Surrogate-model predictions for possibly hypothetical materials:

At the ML-r2SCAN+rVV10 level, a Sb(0001) coating on Y2O3(110) (bixbyite structure) (remark: this method failed a lab check) shows an ideal work of separation of 0.46 J/m².
At the ML-r2SCAN+rVV10 level, a Mo(110) coating on Pd2Si(11−21) (Fe2P structure) (remark: this method failed a lab check) shows an ideal work of separation of 3.98 J/m².